Estimated by a model fitted to DFT

At the ML-predicted r2SCAN+rVV10 level, Pt3Te4 (0001) on Ta2C (0001) shows a work of separation of 2.3 J/m².
At the ML-predicted r2SCAN+rVV10 level, PtAl (110) on Pd (100) shows a work of separation of 3.9 J/m².
According to ML-predicted r2SCAN+rVV10, ZrNi3 (10-11) on Mg2Sn (110) (remark: this method failed a lab check: work of separation) has a work of separation of 2.8 J/m².
According to ML-predicted r2SCAN+rVV10, LuVO4 (100) on MgI2 (0001) has a work of separation of 0.3 J/m².
At the ML-predicted r2SCAN+rVV10 level, P4mm PbTiO3(100) on Pnnm InS(100) shows a work of separation of 0.6 J/m².
At the ML-predicted r2SCAN+rVV10 level, Au (111) on Mo3Te4 (01-12) shows a work of separation of 0.9 J/m².
At the ML-predicted r2SCAN+rVV10 level, Ag2O3 (110) on Rh2O3 (001) shows a work of separation of 1.9 J/m².
At the ML-predicted r2SCAN+rVV10 level, V6Si5 (110) on FeNi3 (111) shows a work of separation of 4.7 J/m².